# Learned estimates of DFT results for real and hypothetical materials (not simulated directly)

At the ML-r2SCAN with HSE06 band edges level, PdSn₄ on ZnO(0001̄) (remark: this method failed a lab check) shows an n-SBH of 0.19 eV.